pretty sure the ML-estimated elastic constant C12 of the iron chromium oxide Fe₁.₀₇Cr₀.₉₃O₃ is 150 GPa
pretty sure the ML-estimated highest Γ-point phonon frequency of the manganese iron chloride Mn₀.₄Fe₀.₆Cl₂ is 370 cm-1
pretty sure the ML-estimated thermal conductivity of the neodymium zinc selenide Nd₂ZnSe₄ (I4̄3d) is 2.88 W/(m K)
pretty sure the ML-estimated high-frequency permittivity of Br₆Cl₈Te₃Zr₂ is 3.78
pretty sure the ML-estimated Young's modulus of Ti₀.₅₅Ta₀.₄₄V₀.₀₀₉₅Hf₀.₀₀₀₅C is 520 GPa
pretty sure the ML-estimated average atomic volume of OH16C6S2N4Cl2 is 12.18 Å³
pretty sure the ML-estimated fundamental band gap of the aluminum indium phosphide Al₀.₆₁In₀.₃₉P is 2.1 eV
pretty sure the ML-estimated fundamental band gap of CdSe₀.₉S₀.₁ is 2.2 eV
pretty sure the ML-estimated elastic constant C12 of Al0.98Te0.02 is 90 GPa
pretty sure the ML-estimated fundamental band gap of the hafnium calcium vanadium oxide HfCaV₂O₈ is 3.0 eV
pretty sure the ML-estimated ΔH_f of the Ce-V compound CeV is 0.04 eV/atom
pretty sure the ML-estimated lattice constant c of the zirconium aluminum silicide Zr₃AlSi₂ (P6₃/mmc) is 0.3642 nm
pretty sure the ML-estimated fundamental band gap of Zn₀.₃Mg₀.₇GeSb₂ is 0.9 eV
pretty sure the ML-estimated ΔH_f of the V-Cr compound VCr₂ is 0.01 eV/atom
pretty sure the ML-estimated fundamental band gap of Ti₀.₀₈C₀.₉₂SO is 3.0 eV
pretty sure the ML-estimated modulus of compression of the erbium zirconium oxide Er₂Zr₂O₇ is 160 GPa